# Machine-learning estimates for real and hypothetical materials

| formula | space group | system | method | remark | result |
|---|---|---|---|---|---|
| TlSm2CuSe4 | Pmm2 | - | ML-HSE | 4f levels left out | estimated E_gap 1.79 eV |
| Mg2In8Ga | P4/mmm | (110) surface | ML-GGA-PBEsol | - | surface energy per unit area 0.50 J/m2 |
| InAgS₂ | R3̄m | Ag vacancy (V_{Ag}) diffusion, path: the easiest | ML-r2SCAN on a learned potential's paths | - | E_m 0.29 eV |
| tetragonal ZrS(001)/monoclinic MgV₂O₆(201) Schottky contact | - | - | ML-r2SCAN+rVV10 with HSE06 band edges | this method failed a lab check | E_c − E_F at the interface 0.45 eV |
| Cd2Sn2SeS3 | I4/mmm | - | ML-r2SCAN+rVV10 | - | modulus of rigidity 30.4 GPa |
| Sc3AlN2 | Cmcm | - | ML-r²SCAN | - | ΔE_f -1.54 eV atom⁻¹ |
| CuSc₁₂Li₂Se₆S₃ | Pn3̄ | - | ML-GGA-PBEsol | - | estimated E_gap 0.00 eV |
| Ti₉Bi₄O₁₈ | P2 | - | ML-HSE | - | estimated E_gap 0.07 eV |
| SrS₂ (0 1 0) | P2₁/c | from the bulk band edges | ML-r²SCAN | - | IP 4.43 eV |
| BaZr(BO3)2 | R-3 | - | ML-r²SCAN | - | static dielectric constant 13.7 |
| Zr₀.₆₃Nb₀.₃₇Ox glass | - | - | ML-r2SCAN+rVV10 | a learned potential made the glass | mass per unit volume 5.18 g/cc |
| CdHg₂Te₂S | Cmc2₁ | interstitial P atom (Pᵢ) | an ML model of the study of a defect (r2SCAN+rVV10, against HSE06's band edges) | further charges may be stable | energy of formation of the defect with the Fermi energy at the gap centre, in the growth limit that favours it 1.54 eV |
| Fe₂Pt₅Mg₃ | P4/mbm | - | ML-r²SCAN | - | ΔE_f -0.63 eV atom⁻¹ |
| Pd₂B/6H-SiC(0001) Schottky junction | - | - | ML-r2SCAN with HSE06 band edges | this method failed a lab check | E_c − E_F at the interface 1.32 eV |
| glassy Ir₀.₇₇Hf₀.₁₄B₀.₀₉ | - | - | ML-r²SCAN | a learned potential made the glass; the modulus is about 15% above a fully relaxed glass's | modulus of elasticity 175 GPa |
| amorphous Si92Zn8 oxynitride with 37% N | - | - | ML-r2SCAN with HSE06's shift | a learned potential made the glass; this method failed a lab check | estimated optical band gap (Tauc) 4.93 eV |